monoclinic Co₁₀Ni₃IrRu₅ [C2/m, no. 12]; ML-r2SCAN; reflectivity (650 nm): 67.8 %
tetragonal Ba₂Bi₃GaSn₄ [P-4m2, no. 115]; ML-r2SCAN; reflectivity (650 nm): 58.7 %
orthorhombic SrMg₄Ag₂ [Cmmm, no. 65]; ML-r2SCAN; reflectivity (650 nm): 81.7 %
Ca7YSc8Ir8Pd7Pt [P4mm]; ML-r2SCAN; reflectivity (650 nm): 63.9 %
TiInGa [P-62m]; ML-r2SCAN; reflectivity (650 nm): 53.5 %
monoclinic NiRh₅In₆ [P2/m, no. 10]; ML-r2SCAN; reflectivity (650 nm): 51.1 %
Zr2Nb10Si2PSe [R3m]; ML-r2SCAN; reflectivity (650 nm): 57.9 %
triclinic Ta₂Ti₈Mo₅Ru₂Rh₃ [P-1, no. 2]; ML-r2SCAN; reflectivity (650 nm): 61.5 %
monoclinic Y₃Ni₄Mo₂ [C2/m, no. 12]; ML-r2SCAN; reflectivity (650 nm): 57.5 %
orthorhombic Y₂In₃Au₃ [Pmmm, no. 47]; ML-r2SCAN; reflectivity (650 nm): 70.1 %
Y3Sr2Rh2 [C2/m]; ML-r2SCAN; reflectivity (650 nm): 51.3 %
Zr3TaAl2C2 [P3m1]; ML-r2SCAN; reflectivity (650 nm): 47.2 %
orthorhombic Pt₈SnBi₂ [Immm, no. 71]; ML-r2SCAN; reflectivity (650 nm): 63.9 %
SbRhAl2 [Fm-3m]; ML-r2SCAN; reflectivity (650 nm): 54.1 %
rhombohedral CsPt₂Ga [R-3m, no. 166]; ML-r2SCAN; reflectivity (650 nm): 47.4 %
tetragonal ordered SrO₂Ge₀.₅Si₁.₅ [P-4m2, no. 115]; ML-r2SCAN; reflectivity (650 nm): 43.6 %
monoclinic MgMnPt₄Ga₂ [C2/m, no. 12]; ML-r2SCAN; reflectivity (650 nm): 57.6 %
tetragonal Sr₄Sn₃In [P4/mmm, no. 123]; ML-r2SCAN; reflectivity (650 nm): 59.1 %
orthorhombic Mg₂Pt [Pnma, no. 62]; ML-r2SCAN; reflectivity (650 nm): 74.2 %
tetragonal CaYSn₂ [P-4m2, no. 115]; ML-r2SCAN; reflectivity (650 nm): 44.4 %
tetragonal Tb₂NbZn [P4/mmm, no. 123]; ML-r2SCAN; reflectivity (650 nm): 55.9 %
monoclinic Ca₂Ir₂CoGe₃ [Cm, no. 8]; ML-r2SCAN; reflectivity (650 nm): 52.7 %
tetragonal Y₆GaFeAg₂Pd₁₂ [P4mm, no. 99]; ML-r2SCAN; reflectivity (650 nm): 53.1 %
orthorhombic LaTaCuSi [Amm2, no. 38]; ML-r2SCAN; reflectivity (650 nm): 50.1 %